Surrogate-model predictions for possibly hypothetical materials.

With ML-r²SCAN+rVV10, we obtain for Sr3Sc2Se6 in C2/c an electron band mass of 0.9 m_e.